ScGa3Nb12O36 [Cm] was studied in ML-r2SCANh, where its predicted Eg equals 3.89 eV.
Within ML-r2SCAN with HSE06 band edges, Ni2P on top of Ge(001) (remark: this method failed a lab check) is found to have a ΦBn of 0.62 eV.